In place of calculations or measurements, all entries below give a machine-learned model's estimate of what the named method would yield. Some random noise has been added.

Based on estimated HSE06, the pair binding energy (energy of the isolated neutral defects minus that of the neutral pair) for a substitutional Re atom as a nearest neighbour of the Ru interstitial in germanium is estimated at 1.91 eV.
Result for Sb(0001) deposited over H at a dose of 1.1e15 cm^-2 on B-ended aluminium diboride-type ScB2(11-21) (remark: this method has passed no lab check, and failed one on pairs that react), estimated r2SCAN+rVV10 level, relaxed separation work: 0.57 J/m².
Using estimated HSE06, we find that the neutral complex binding energy for zinc-blende ZnTe containing Bi at a site normally held by Te and a single Pt atom replacing Zn as nearest neighbours is 2.20 eV.
Applied to interstitial Cu placed at the LaSn3 (relaxed from COD 5910073)-on-SiGe(110) interface (remark: an idealized interface), estimated r2SCAN gives the minimum segregation energy (interface minus semiconductor interior, at the most favourable site) as -1.41 eV.
Estimated HSE06 predicts the defect-defect binding energy for the Zn adatom directly beside O at a site normally held by Mo in monolayer MoTe2 (remark: all defects neutral) to be 2.6 eV.
Based on estimated r2SCAN, the segregation energy per atom (most stable interface position minus a position inside the semiconductor) for Hf at an interstitial site at the interface that Ge(110) forms with VSi2 (remark: an idealized interface) is estimated at about -3.7 eV.
Result for the first-neighbour pair formed by Al at an interstitial site and a substitutional Cr atom in diamond (remark: all defects neutral), estimated HSE06 level, pair binding energy: 5.2 eV.
